Surrogate-model predictions

ML-predicted HSE06 gives substitutional La on the B site next to the O-on-N substitution in cubic BN an energy released by the reaction La_B(0) + O_N(0) → La_B–O_N(0) of 2.07 eV.

ML-predicted HSE06 gives the As_Ga-V_As complex in zinc-blende GaAs a neutral complex dissociation energy of 1.72 eV.

ML-estimated HSE06 predicts that W at an Al site next to a vacant O site in α-Al2O3 (R-3c) has a stabilization energy of the pair in W_Al(+1) + v_O(+2) → W_Al–v_O(+3) of 0.1 eV.

surrogate HSE06 gives a complex of a Sn atom occupying a Ga site and Te on the Sb site in cubic GaSb (remark: shallow levels aren't counted) a location of ε(+2/0) above the valence band edge of 0.53 eV.

ML-estimated HSE06 gives the Ti_Mg substitutional defect as a nearest neighbour of one Ti atom in place of a host Mg atom in MgO (Fm-3m) a binding energy (attraction positive) for Ti_Mg(+1) + Ti_Mg(+2) → Ti_Mg–Ti_Mg(+3) of -0.75 eV.

ML-predicted r2SCAN predicts that the -3 state of vacancy-mediated Mo_Ga (V_Ga partner) in GaN (P63mc) (wurtzite) has a migration enthalpy of 2.44 eV.

estimated r2SCAN gives Mn on interstitial sites carrying total charge +1 in In2O3 (bixbyite) a migration energy of 0.75 eV.

estimated HSE06 gives an As_O substitution next to a Zr_Ga substitution in monoclinic Ga2O3 a binding energy with pair and constituents neutral of 1.79 eV.

surrogate HSE06 predicts that the nearest-neighbour configuration of a single Ga atom replacing Si and the Na-on-Si substitution in β-Si3N4 has a stabilization energy of the pair in Ga_Si(0) + Na_Si(0) → Ga_Si–Na_Si(0) of 0.84 eV.

surrogate r2SCAN predicts that Sr_Zn + V_Zn complex in charge state -2 in zinc-blende ZnSe has a migration barrier of 1.8 eV.

ML-estimated HSE06 predicts that a silicon self-interstitial next to interstitial vanadium in 4H-silicon carbide (P6_3mc) (remark: shallow levels aren't counted) has a (0/−) acceptor level above the valence band of 2.82 eV.

estimated HSE06 gives the 1NN complex of the O-on-Ge substitution with Sb occupying one Ge site in germanium (remark: shallow levels aren't counted) a position of the +1/-1 level above the VBM of 0.51 eV.

estimated HSE06 gives a complex of a Hf vacancy and a K_i interstitial in HfO2 (Pca21) a binding energy with pair and constituents neutral of 6.28 eV.

surrogate HSE06 predicts that a Sn_Al substitution beside a Mg atom occupying an Al site in wurtzite AlN has a defect-pair binding energy for Mg_Al(-1) + Sn_Al(-1) → Mg_Al–Sn_Al(-2) of -0.32 eV.

surrogate HSE06 predicts that Ti at a Sn site beside a Si atom occupying a Sn site in rutile SnO2 (remark: shallow levels aren't counted) has a transition level below conduction band (+2/+1) of 2.64 eV.

estimated r2SCAN gives the interstitial Ti atom carrying total charge 0 in Y2O3 (bixbyite) a migration barrier of 1.49 eV.